These notes report only estimates from a machine-learned model of what the named methods would give, not calculations or measurements. Some random noise has been added.

Evaluating the segregation energy (final minus initial energy as the dopant leaves the semiconductor interior for the best interface site) for a substitutional Bi atom at the boundary between Ge(110) and a film of Yb (remark: an idealized interface) with surrogate r2SCAN gives -2.59 eV.
Result for interstitial Hf at the interface between Cr (bcc) and Si(001) (remark: an idealized interface), surrogate r2SCAN level, bulk-to-interface transfer energy (dopant energy at the best interface site minus that in the semiconductor): -3.89 eV.
Surrogate r2SCAN puts the interfacial segregation energy (energy at the preferred interface site, taking the semiconductor interior as zero) for interstitial Mn in the interfacial region of ZrSi2/Ge(110) (remark: an idealized interface) at -4.39 eV.
The surrogate r2SCAN prediction for the segregation energy (negative when the best interface site is more stable than a site inside the semiconductor) of a single Nb interstitial at the interface of Ni3Ge (Cu3Au type) on Si(110) (remark: an idealized interface) is -2.1 eV.
For an interstitial Sc atom at the interface between YSe and Si(001) (remark: an idealized interface), the segregation energy per dopant atom at the surrogate r2SCAN level of theory is -1.7 eV.
Surrogate r2SCAN | As on a host lattice site at the interface between Zr5Pb3 (relaxed from COD 1522609) and Si(001) (remark: an idealized interface) | segregation energy | -1.2 eV
Using surrogate r2SCAN, we find that the interfacial dopant segregation energy for substitutional Bi at an interface site in the CoSi (FeSi type)/Ge(111) stack (remark: an idealized interface) is -0.97 eV.
Density functional theory with surrogate r2SCAN puts the segregation energy (energy change on moving the dopant from inside the semiconductor to its most stable interface site) for In occupying one Si site in the interfacial region of NbC/Si(001) (remark: an idealized interface) at -1.29 eV.
For the Hf_i defect at the plane of contact between Sr5Ge3 and Si(110) (remark: an idealized interface), the interface segregation energy (referenced to the dopant inside the semiconductor, negative if the best interface site attracts it) at the surrogate r2SCAN level of theory is -1.7 eV.
Note on the VRh/Si(001) interface with Pd at an interstitial site (remark: an idealized interface): segregation energy (minimum dopant energy over interface sites minus its energy within the semiconductor) with surrogate r2SCAN is -1.5 eV.
With exchange and correlation described by surrogate r2SCAN, the interface segregation energy for a substitutional Se atom at the Ge(001) face beneath a layer of amorphous Al2Si2O7 (remark: an idealized interface; a learned potential made the glass) is -2.6 eV.
Surrogate r2SCAN | Ga at a site normally held by Si at the boundary between SiGe(001) and a film of ErSi (remark: an idealized interface) | segregation energy per atom (most stable interface position minus a position inside the semiconductor) | about -0.4 eV
The surrogate r2SCAN value of the segregation energy (final minus initial energy as the dopant leaves the semiconductor interior for the best interface site) for a substitutional Al atom at the Si(111) face beneath a layer of Yb3Ge5 (AlB2 type with ordered vacancies) (remark: an idealized interface) is -1.0 eV.
The best-site segregation energy (interface minus semiconductor interior) obtained with surrogate r2SCAN for the C_Ge substitutional defect at the interface that Ge(110) forms with Fe (remark: an idealized interface) is -2.2 eV.
Estimated segregation energy (energy change on moving the dopant from inside the semiconductor to its most stable interface site) for C substituting for Ge at the buried interface of Hf5Si3-covered Ge(110) (remark: an idealized interface) (surrogate r2SCAN): about -2.2 eV.
We report the surrogate r2SCAN solute segregation energy (energy with the dopant at its preferred interface site less that with it in the semiconductor) for NbAl3 on Si(111) with a single Cr interstitial at the interface (remark: an idealized interface) as about -2.77 eV.
For the best-site segregation energy (interface minus semiconductor interior) of the Bi-on-Si substitution where IrSn2 meets Si(110) (remark: an idealized interface), surrogate r2SCAN yields about -1.36 eV.
